Learned estimates of DFT results for real and hypothetical materials (not calculations)

ML-r²SCAN+rVV10 with HSE06 band edges run on Cd(0001) coating on SnO2-terminated BaSnO₃(001) (cubic perovskite type) finished: electron barrier = -0.2 eV
ML-r²SCAN+rVV10 with HSE06 band edges run on Cu3Au(111) on NaCl(110) (rock salt structure) finished: electron barrier = 2.9 eV
ML-r²SCAN+rVV10 with HSE06 band edges run on Re(0001) coating on SiO₂(001) (α-cristobalite structure) finished: electron barrier = 3.4 eV
ML-r²SCAN+rVV10 with HSE06 band edges run on Ir(001) coating on Sc₂O₃(110) (bixbyite type) finished: electron barrier = 2.7 eV
ML-r²SCAN+rVV10 with HSE06 band edges run on Ru(0001) coating on SnO₂(101) (rutile type) finished: electron barrier = 0.2 eV
ML-r²SCAN+rVV10 with HSE06 band edges run on Os(0001) coating on CdF₂(110) (fluorite type) finished: electron barrier = 0.8 eV
ML-r²SCAN+rVV10 with HSE06 band edges run on Pd(001) coating on SnO₂(101) (rutile type) finished: electron barrier = 0.3 eV
ML-r²SCAN+rVV10 with HSE06 band edges run on Sn(100) on LaInO3(010) (orthorhombic perovskite structure) finished: electron barrier = 1.6 eV
ML-r²SCAN+rVV10 with HSE06 band edges run on Ni(111) coating on Y₂Si₂O₇(111) (thortveitite type) finished: electron barrier = 2.5 eV
ML-r²SCAN+rVV10 with HSE06 band edges run on Hf(0001) coating on LaGaO₃(100) (orthorhombic perovskite type) finished: electron barrier = 1.3 eV
ML-r²SCAN+rVV10 with HSE06 band edges run on Mo(110) coating on KBr(110) (rock salt type) finished: electron barrier = 1.5 eV
ML-r²SCAN+rVV10 with HSE06 band edges run on Pb(111) coating on KCl(001) (rock salt type) finished: electron barrier = 2.9 eV
ML-r²SCAN+rVV10 with HSE06 band edges run on Sb(0001) on ZrSiO4(100) (zircon structure) finished: electron barrier = 2.0 eV
ML-r²SCAN+rVV10 with HSE06 band edges run on Pt3Sn(111) on SiC(11−20) (4H structure) finished: electron barrier = 1.7 eV
ML-r²SCAN+rVV10 with HSE06 band edges run on Pd(001) on MgF2(110) (rutile structure) finished: electron barrier = 3.4 eV
ML-r²SCAN+rVV10 with HSE06 band edges run on CuZn(110) coating on WO₃(001) (monoclinic tungsten trioxide type) finished: electron barrier = 0.2 eV